Machine-learning estimates for real and hypothetical materials (not first-principles results):

When a neutral N vacancy in TiZr5N6 in Pmma (N-rich) is calculated with ML-r2SCAN, the defect formation energy is 3.04 eV. When the (011) facet of ZrCoRu in Imma is calculated with ML-r2SCAN, the WF is 3.26 eV.